Surrogate-model predictions

Q: What does ML-estimated HSE06 give for a complex of substitutional Br on the O site and Mg on the Hf sublattice at nearest-neighbour separation in monoclinic HfO2?
A: The binding energy of the neutral pair is 5.52 eV.

Q: What does ML-estimated HSE06 give for a vacant C site with interstitial Cl as its nearest neighbour in 4H-SiC?
A: The binding energy (positive if they attract) (v_C(+2) + Cl_i(+1) → v_C–Cl_i(+3)) is 1.15 eV.

Task: estimate the ML-estimated HSE06 result for an extra, interstitial Be atom beside a W_Si substitution in c-Si.
Answer: binding energy (positive if they attract) (W_Si(0) + Be_i(0) → W_Si–Be_i(0)) 0.8 eV